README: all listed values are machine-learned estimates of what the stated method would give and should not be cited as calculations or measurements. Some random noise has been added.

For the E_bind for neutral pair from neutral constituents (positive if bound) for the complex formed by a Cl interstitial and a Na interstitial in diamond cubic Si, the ML-predicted HSE06 hybrid DFT value is 0.9 eV.
Our ML-predicted HSE06 hybrid DFT estimate of the pairing energy (isolated defects minus complex) for neutral defects for substitutional In next to an interstitial C atom in silicon is 1.4 eV.
Entry for a monovacancy with one Zn substituted in its first shell in germanium after capturing a single nitrogen interstitial (remark: all defects neutral): ML-predicted HSE06 hybrid DFT interstitial-to-cluster binding energy = 3.9 eV.
Turning to the Li$_{Si}$–Mg$_{Ge}$ pair in zinc-blende Si$_{0.5}$Ge$_{0.5}$ (F$\bar{4}$3m, an ordered alloy), the ML-predicted HSE06 hybrid DFT pairing energy (energy released on pairing) for neutral pair from neutral constituents amounts to 2.29 eV.
ML-predicted HSE06 hybrid DFT puts the binding energy (positive if they attract) (between neutral defects) for the (W<sub>Si</sub> + Nb<sub>Si</sub>) complex in zinc-blende Si<sub>0.5</sub>Ge<sub>0.5</sub> (atomically ordered alloy) at 1.54 eV.
The predicted binding energy E<sub>b</sub> (positive if bound) for neutral pair from neutral constituents for a substitutional La dopant neighboring a substitutional Hf dopant (La<sub>Ge</sub>–Hf<sub>Ge</sub>) in diamond-cubic germanium (Fd-3m), using ML-predicted HSE06 hybrid DFT, is 2.5 eV.
The total vacancy-dopant binding energy for a vacancy with one S and one Mg on neighbouring lattice sites in diamond cubic elemental silicon (remark: all defects neutral), according to ML-predicted HSE06 hybrid DFT, is 5.2 eV.
As for a defect pair of bismuth substituting for silicon and hafnium substituting for germanium in zinc-blende SiGe (ordered alloy phase), the binding energy for neutral pair from neutral constituents (energy cost of separating the pair) with ML-predicted HSE06 hybrid DFT comes out at 1.1 eV.
Our ML-predicted HSE06 hybrid DFT estimate of the interstitial trapping energy (energy before capture minus energy after, neutral charge states throughout) for the complex formed when one palladium atom in an interstitial position joins a vacancy decorated with four N on adjacent substitutional sites in Ge is 1.0 eV.
For the complex formed when interstitial boron joins the vacancy-centred Se2V cluster in diamond-cubic Ge, the attachment energy (one extra neutral interstitial joining a neutral cluster, positive if bound) expected from ML-predicted HSE06 hybrid DFT is 3.8 eV.
Based on ML-predicted HSE06 hybrid DFT, the binding energy (positive if they attract) (between neutral defects) for N in an interstitial position paired with a La substitutional on Ge in zinc-blende Si0.5Ge0.5 (ordered alloy) is estimated at 1.9 eV.
